Properties predicted by machine learning for materials that may not exist.

When the Fm-3m Al(111)/Pm-3m ScF₃(100) interface is calculated with ML-r²SCAN+rVV10 (remark: this method failed a lab check), the work of separation (WoS) is 0.32 J m-2.
When P4/mmm TaRu(101) on top of P-3m1 MgBr₂(0001) is calculated with ML-r²SCAN+rVV10 with HSE06 band edges (remark: this method failed a lab check), the n-type Schottky barrier height is 1.07 eV.
We ran ML-r²SCAN on non-crystalline Ti₃₇B₃₆Ni₁₅Ta₁₂ (remark: a learned potential made the glass; the modulus is about 15% above a fully relaxed glass's) and found that its E-modulus is 198 GPa.
We ran ML-r²SCAN on the Ca-La-Co-Al compound CaLaCo₂Al₄ (space group P2₁/m, No. 11) and found that its formation energy from the elements is -0.37 eV atom⁻¹.
When Fe₅GeO₈ (space group F-43m, No. 216) is calculated with ML-r²SCAN, the estimated VBM–CBM gap is 0.00 eV.
When the Y-Co-Ag compound Y₃Co₆Ag₂ (space group Im-3m, No. 229) is calculated with ML-r²SCAN, the electron-phonon resistivity at 300 K is 54 μΩ cm.
We ran ML-r²SCAN on the Mg-Zr-Co compound MgZr₂Co₂ (space group I4₁/a, No. 88) and found that its free-carrier plasma frequency is 2.12 eV.
We ran ML-DD-RSH-CAM on Bi vacancy in Cs3Gd2Bi3Te9 (space group C2/m) (remark: further charges may be stable) and found that its transition level ε(0/−) measured from the VBM is 0.42 eV.
When Ba₂Sr₂LaBiF₁₄ (space group I4, No. 79) is calculated with ML-r²SCAN0, the low-frequency dielectric constant is 10.9.
When Li2Zr7S9 (space group P-3m1) is calculated with ML-r²SCAN, the estimated VBM–CBM gap is 0.00 eV.
When the nickel indium aluminum oxide Ni₂InAlO₅ (space group C2, No. 5) is calculated with ML-r²SCAN+U and HSE06, the low-frequency dielectric constant is 9.6.
We ran ML-r²SCAN on the (331) surface plane of copper selenide CuSe (space group Fm-3m, No. 225) and found that its surface energy γ is 0.39 J m-2.
We ran ML-r²SCAN with HSE06's shift on glassy S₄₇Se₂₉In₂₀Sn₄ (remark: a learned potential made the glass; this method failed a lab check) and found that its estimated optical gap E_opt from Tauc extrapolation is 1.44 eV.
When the ZrTe₂/1L-TiS₃ contact is calculated with ML-r²SCAN+rVV10, the work of adhesion W_adh for rigid separation is 0.28 J m-2.
When the Ge(100)–HfPt₃ interface is calculated with ML-r²SCAN, the interface energy per unit area is 0.97 J m-2.
We ran ML-r²SCAN on In₂₅Pd₅Se₁₆S₂₄ (space group P1, No. 1) and found that its free-carrier plasma frequency is 0.44 eV.